ML-r2SCAN+rVV10 with HSE06 band edges gives 1L phosphorene contacted by TaN(110) (remark: this method failed a lab check) an electron Schottky barrier of 0.6 eV.